Ir3Be gate on a-HfO2 by ML-DFT-r2SCAN (remark: a learned potential made the glass; this method failed a lab check) => effective work function 4.48 eV
crystalline ScTi gate on a-HfO2 by ML-DFT-r2SCAN (remark: a learned potential made the glass; this method failed a lab check) => effective work function 3.45 eV
crystalline TiAlN2 gate on a-HfSiO4 by ML-DFT-r2SCAN (remark: a learned potential made the glass; this method failed a lab check) => effective work function 3.70 eV
Mo3Tl gate on a-Al2O3 by ML-DFT-r2SCAN (remark: a learned potential made the glass; this method failed a lab check) => effective work function 4.06 eV